# Output of a DFT surrogate (not first-principles results)

When the (0001) surface of rhombohedral Mg₅Te in R32, no. 155 is calculated with ML-RPBE, the E_ad of H using RPBE is -0.1 eV. When tetragonal Cs₃K₅Li₂Pb₂Se₇ in P4₂/nmc, no. 137 is calculated with ML-r2SCAN+rVV10, the bulk modulus B_0 is 21 GPa.